A machine-learned model estimated all of the following values to approximate the stated functional; they are not calculations or measurements. Some random noise has been added.

Q: What is the ML-HSE06 hybrid DFT binding energy Eb (neutral pair from neutral constituents, energy cost of separating the pair) for Al on Si's site next to Sc on Si's site in diamond cubic Si (Fd-3m)? A: 0.83 eV.
With exchange and correlation described by ML-HSE06 hybrid DFT, the pairing energy (neutral defects, isolated defects minus complex) for a Zr–Be defect pair (Zr_Si–Be_Si) in Si-I is 2.02 eV.
Entry for an interstitial Fe atom attached to the Zn3V complex in diamond-cubic Ge (Fd-3m) (remark: all defects neutral): ML-HSE06 hybrid DFT binding energy of the added interstitial = 1.6 eV.
System: Ba on Ge's site next to Ni on Ge's site in diamond-cubic Ge (Fd-3m); functional: ML-HSE06 hybrid DFT; binding energy E_b (neutral defects, positive means attraction): 1.4 eV.
The short answer is that the ML-HSE06 hybrid DFT pair binding energy (positive means attraction) for neutral defects for Ga on Si's site next to Mg on Si's site in zinc-blende SiGe (F-43m, an ordered alloy) is about 0.4 eV.
System: the vacancy-dopant cluster S2InV in diamond cubic elemental silicon (remark: all defects neutral); functional: ML-HSE06 hybrid DFT; total binding energy: 7.18 eV.
The ML-HSE06 hybrid DFT number for the binding energy (positive if they attract) (between neutral defects) of the Ag–Bi complex (Ag_i–Bi_Si) in diamond cubic silicon (Fd-3m, no. 227) is -0.19 eV.
Going by ML-HSE06 hybrid DFT, the pair binding energy (> 0 is attractive) for neutral pair from neutral constituents for Hf on Si's site next to interstitial Hf in diamond cubic Si (Fd-3m) should be 1.30 eV.
In the case of a defect pair of an interstitial Cr atom and an interstitial Na atom in zinc-blende Si$_{0.5}$Ge$_{0.5}$ (an ordered alloy), the pair binding energy for neutral defects (> 0 is attractive) from ML-HSE06 hybrid DFT is 0.9 eV.
Applied to a complex of one vacancy and three Te on adjoining lattice sites in diamond cubic Si (#227) after capturing an interstitial Fe atom, ML-HSE06 hybrid DFT gives the neutral-interstitial binding energy as 1.5 eV.
The predicted total binding energy (neutral cluster relative to all its separate neutral parts, positive if bound) for a cluster of two Sb and one S substituted next to a vacancy in diamond-cubic Ge (Fd-3m), using ML-HSE06 hybrid DFT, is about 5.3 eV.
As for the oxygen–beryllium complex (Oᵢ–Be_Ge) in Ge, the complex binding energy (neutral pair from neutral constituents, positive if bound) with ML-HSE06 hybrid DFT comes out at 0.94 eV.
System: an extra Hf atom between lattice sites attached to a vacancy with one Se on neighbouring lattice sites in silicon; functional: ML-HSE06 hybrid DFT; incremental binding energy (separate cluster and interstitial minus the combined complex, all neutral): 3.2 eV.
With the ML-HSE06 hybrid DFT functional, the sequential binding energy (energy with which the preformed neutral cluster holds one further neutral interstitial) for Si containing an extra vanadium atom between lattice sites attached to a complex of one vacancy and four Bi on adjoining lattice sites works out to 1.0 eV.
For Li on Ge's site next to Nb on Si's site in zinc-blende SiGe (F-43m, an ordered alloy), the ML-HSE06 hybrid DFT pair binding energy (positive means attraction) for neutral defects is about 3.0 eV.
Density functional theory with ML-HSE06 hybrid DFT puts the interstitial trapping energy for the Ru_i defect trapped by the vacancy-centred Sn3V cluster in diamond-cubic germanium (No. 227) (remark: all defects neutral) at about 2.2 eV.
If ML-HSE06 hybrid DFT is used for interstitial Cu next to interstitial Zn in diamond cubic Si (Fd-3m), the resulting binding energy (positive if they attract) (between neutral defects) is 0.3 eV.
